Neural-network predictions (not first-principles results):

Ag6Au2Te (Immm) / ML-DFT (r2SCAN) / resistivity–mean free path product along the best axis: 16.9 ×10⁻¹⁶ Ω m²
Mg8Ir2Sn (Immm) / ML-DFT (r2SCAN) / resistivity–mean free path product along the best axis: 15.2 ×10⁻¹⁶ Ω m²
Mn2Ga5 (P4/mbm) / ML-DFT (r2SCAN) / resistivity–mean free path product along the best axis: 15.5 ×10⁻¹⁶ Ω m²
Ti2CoGa2 (P4/mbm) / ML-DFT (r2SCAN) / resistivity–mean free path product along the best axis: 17.2 ×10⁻¹⁶ Ω m²
Sc4TaZn3 (P4/mmm) / ML-DFT (r2SCAN) / resistivity–mean free path product along the best axis: 11.3 ×10⁻¹⁶ Ω m²
VCr2PtW (R-3m) / ML-DFT (r2SCAN) / resistivity–mean free path product along the best axis: 11.6 ×10⁻¹⁶ Ω m²
PtGa13Si17P (P1) / ML-DFT (r2SCAN) / resistivity–mean free path product along the best axis: 83 ×10⁻¹⁶ Ω m²
Sc6Ir2Ag (P-31m) / ML-DFT (r2SCAN) / resistivity–mean free path product along the best axis: 21.5 ×10⁻¹⁶ Ω m²
Pd7AuAs2 (I4/mmm) / ML-DFT (r2SCAN) / resistivity–mean free path product along the best axis: 12.1 ×10⁻¹⁶ Ω m²
PrAu2Si2 (I4/mmm) / ML-DFT (r2SCAN) / resistivity–mean free path product along the best axis: 16.0 ×10⁻¹⁶ Ω m²
Ni3TeSe (R3) / ML-r2SCAN+rVV10 / resistivity–mean free path product along the best axis: 16.3 ×10⁻¹⁶ Ω m²
Sr2Au6InGa (C2/m) / ML-DFT (r2SCAN) / resistivity–mean free path product along the best axis: 16.6 ×10⁻¹⁶ Ω m²
CaMnZnSn (C2/m) / ML-DFT (r2SCAN) / resistivity–mean free path product along the best axis: 28.5 ×10⁻¹⁶ Ω m²
Fe10LiSb5 (I422) / ML-DFT (r2SCAN) / resistivity–mean free path product along the best axis: 23.2 ×10⁻¹⁶ Ω m²
Al4Ag15In (P-3m1) / ML-DFT (r2SCAN) / resistivity–mean free path product along the best axis: 10.3 ×10⁻¹⁶ Ω m²
YRh2Ni2 (P4/mbm) / ML-DFT (r2SCAN) / resistivity–mean free path product along the best axis: 11.8 ×10⁻¹⁶ Ω m²